Output of a DFT surrogate for real and hypothetical materials (not calculations):

| crystal | theory | remark | W_sep [J/m²] |
|---|---|---|---|
| Re(0001) (P6_3/mmc)/InP(110) (F-43m) interface | ML-r2SCAN+rVV10 | this method failed a lab check | 2.57 |
| CrB4(101) (Pnnm)/BaF2(110) (Fm-3m) interface | ML-r2SCAN+rVV10 | this method failed a lab check | 0.47 |
| ZrO2(100) (P4_2/nmc)/InP(110) (F-43m) interface | ML-r2SCAN+rVV10 | this method failed a lab check | 0.86 |
| TiAl3(001) (I4/mmm)/InF3(01-12) (R-3c) interface, coincidence cell 2 | ML-r2SCAN+rVV10 | this method failed a lab check | 1.97 |
| CeO2(111) (Fm-3m)/SnS(100) (Pnma) interface | ML-r2SCAN+rVV10 | this method failed a lab check | 0.48 |
| TiSi2(010) (Cmcm)/KLaO2(10-14) (R-3m) interface | ML-r2SCAN+rVV10 | this method failed a lab check | 1.25 |
| Ga2AsP(001) (P-4m2) [zincblende (100)]/MgH2(100) (P4_2/mnm) interface | ML-r2SCAN+rVV10 | this method failed a lab check | 0.78 |
| ZnS(110) (F-43m)/BaMoO4(001) (I4_1/a) interface | ML-r2SCAN+rVV10 | this method failed a lab check | 0.60 |
| I4/mmm Ba3In2O6(001) on Pnma CsPbBr3(010) | ML-r2SCAN+rVV10 | this method failed a lab check | 0.84 |
| Cu2O(111) (Pn-3m)/Nb2Se(100) (C2/m) interface, coincidence cell 2 | ML-r2SCAN+rVV10 | this method failed a lab check | 1.79 |
| TiC(100) (Fm-3m)/Ag2SiS3(001) (P2_1/c) interface | ML-r2SCAN+rVV10 | this method failed a lab check | 0.70 |
| P63/mmc Dy(10-10) on P2/c YTaO4(010) | ML-r2SCAN+rVV10 | this method failed a lab check | 1.53 |
| Sr(0001) (P6_3/mmc)/Ca2Si(100) (Pnma) interface | ML-r2SCAN+rVV10 | this method failed a lab check | 0.80 |
| GeSb2Te4(0001) (R-3m)/Cu2O(110) (Pn-3m) interface, coincidence cell 2 | ML-r2SCAN+rVV10 | this method failed a lab check | 0.86 |
| CuInS2(110) (I-42d)/TiC(100) (Fm-3m) interface | ML-r2SCAN+rVV10 | this method failed a lab check | 0.97 |
| Y2C(0001) (R-3m)/Cu3NbSe4(100) (P-43m) interface | ML-r2SCAN+rVV10 | this method failed a lab check | 2.01 |